Estimated by a model fitted to DFT

| crystal | functional | remark | interfacial work of separation [J m⁻²] |
|---|---|---|---|
| Ni3P(101)/LaSn3(110) interface | ML-predicted r2SCAN+rVV10 | - | 2.18 |
| Fm-3m TbAs(100) on F-43m GaSb(100) | ML-predicted r2SCAN+rVV10 | this method failed a lab check: work of separation | 1.08 |
| Cmcm YGe3(010) on Fdd2 Y3Ge5(001) | ML-predicted r2SCAN+rVV10 | - | 2.02 |
| TiRu(111)/Nb3Te(111) interface | ML-predicted r2SCAN+rVV10 | - | 5.45 |
| hexagonal CdSe(11-20)/K2PtS2(001) interface | ML-predicted r2SCAN+rVV10 | - | 0.29 |
| Pm-3m PrCd(110) on P-6m2 TaN(10-10) | ML-predicted r2SCAN+rVV10 | - | 2.22 |
| VN(100)/Ba3V2O8(0001) interface | ML-predicted r2SCAN+rVV10 | this method failed a lab check: work of separation | 0.39 |
| Pt3Sn(111) on WSi2(001) (molybdenum disilicide structure) | ML-predicted r2SCAN+rVV10 | this method has passed no lab check, and failed one on pairs that react | 3.56 |
| Pm-3m LuPd(111) on I4/mmm VNi3(112) | ML-predicted r2SCAN+rVV10 | - | 3.52 |
| SrCN2(11-20)/RuAs2(010) interface | ML-predicted r2SCAN+rVV10 | - | 0.78 |
| cubic GeTe(100)/BaS3(001) interface | ML-predicted r2SCAN+rVV10 | - | 0.31 |
| IrGe(001)/K2PtS2(001) interface | ML-predicted r2SCAN+rVV10 | this method failed a lab check: work of separation | 0.51 |
| P4132 Nb3Al2C(100) on P4/mbm YB4(001) | ML-predicted r2SCAN+rVV10 | - | 3.96 |
| Zr5Ge3(10-10)/LaPt2(100) interface | ML-predicted r2SCAN+rVV10 | - | 3.18 |
| SmRh(100)/Ir2P(111) interface | ML-predicted r2SCAN+rVV10 | - | 4.18 |
| BaBr2(001)/TlBiS2(0001) interface | ML-predicted r2SCAN+rVV10 | - | 0.28 |
| Nb5B6(010)/ZrRu(100) interface | ML-predicted r2SCAN+rVV10 | - | 6.7 |
| ZrTe2(0001)/KErTe2(0001) interface | ML-predicted r2SCAN+rVV10 | this method failed a lab check: work of separation | 0.28 |
| F-43m CdS(110) on Pnma ScAlO3(100) | ML-predicted r2SCAN+rVV10 | - | 0.64 |
| Rh(111) bonded to Al2O3(11−20) (corundum type) | ML-predicted r2SCAN+rVV10 | this method failed a lab check: a work of adhesion's change between two substrates | 1.68 |
| Na(110) bonded to Al-terminated aluminium diboride-type AlB2(0001) | ML-predicted r2SCAN+rVV10 | this method has passed no lab check, and failed one on pairs that react | 0.95 |
| YZn(110)/TaSb2(001) interface | ML-predicted r2SCAN+rVV10 | - | 2.53 |
| Bi3Se4(0001)/Ti2O3(0001) interface | ML-predicted r2SCAN+rVV10 | - | 1.52 |
| Ra(110)/TiRu(100) interface | ML-predicted r2SCAN+rVV10 | - | 2 |
| ZrB12(111)/MnPS3(001) interface | ML-predicted r2SCAN+rVV10 | this method failed a lab check: work of separation | 0.96 |
| Sn(100)/K2PtS2(011) interface | ML-predicted r2SCAN+rVV10 | this method failed a lab check: work of separation | 0.39 |
| Mg3P2(110)/LiAlGe(110) interface | ML-predicted r2SCAN+rVV10 | - | 1.8 |
| SrHCl(001)/tetragonal GeO2(100) interface | ML-predicted r2SCAN+rVV10 | - | 0.27 |
| FePt(100)/CaTiO3(010) interface | ML-predicted r2SCAN+rVV10 | this method failed a lab check: work of separation | 2.25 |
| In(101) on Sr-ended SrHfO3(101) (orthorhombic perovskite structure) | ML-predicted r2SCAN+rVV10 | this method failed a lab check: a work of adhesion's change between two substrates | 0.71 |
| Ni2In3(01-11)/YZn(111) interface | ML-predicted r2SCAN+rVV10 | - | 2.4 |
| LaTe(100)/CuAu(110) interface | ML-predicted r2SCAN+rVV10 | - | 1.74 |